Surrogate-model predictions

film of MgPd (100) [Pm-3m] on titanium silicon carbide (10-12) [P63/mmc] / ML-predicted r2SCAN+rVV10 / ideal work of separation (W_sep): 3.3 J m-2
film of LaNi2 (111) [Fd-3m] on scandium trialuminide (111) [Pm-3m] / ML-predicted r2SCAN+rVV10 / ideal work of separation (W_sep): 2.2 J m-2
film of niobium (110) [Im-3m] on Co2MnGa (110) [Fm-3m] / ML-predicted r2SCAN+rVV10 / ideal work of separation (W_sep): 4.57 J m-2
Im-3m Li(100) on Fm-3m MgO(100) / ML-predicted r2SCAN+rVV10 (remark: this method failed a lab check: work of separation) / ideal work of separation (W_sep): 0.49 J m-2
film of LaRh (010) [Cmcm] on cesium hexachloroplumbate(IV) (110) [Fm-3m] / ML-predicted r2SCAN+rVV10 (remark: this method failed a lab check: work of separation) / ideal work of separation (W_sep): 2.15 J m-2
Pnma NdGaO3(110) on P63mc AlN(11-20) / ML-predicted r2SCAN+rVV10 / ideal work of separation (W_sep): 2.48 J m-2
P6/mmm ScB2(11-20) on I41/amd TiO2(101) / ML-predicted r2SCAN+rVV10 (remark: this method failed a lab check: work of separation) / ideal work of separation (W_sep): 2.44 J m-2
film of aluminum (100) [Fm-3m] on nickel arsenide (10-10) [P63/mmc] / ML-predicted r2SCAN+rVV10 / ideal work of separation (W_sep): 1.62 J m-2
I4/mmm Hf3Te2(001) on Cmce Ga(001) / ML-predicted r2SCAN+rVV10 / ideal work of separation (W_sep): 0.5 J m-2
film of yttrium orthoaluminate (001) [Pnma] on magnesium ditelluride (100) [Pa-3] / ML-predicted r2SCAN+rVV10 / ideal work of separation (W_sep): 0.48 J m-2
film of YRh2 (110) [Fd-3m] on aluminum diboride (0001) [P6/mmm] / ML-predicted r2SCAN+rVV10 / ideal work of separation (W_sep): 4.44 J m-2
film of dysprosium dihydride (111) [Fm-3m] on KLaTe2 (11-20) [R-3m] / ML-predicted r2SCAN+rVV10 (remark: this method failed a lab check: work of separation) / ideal work of separation (W_sep): 0.75 J m-2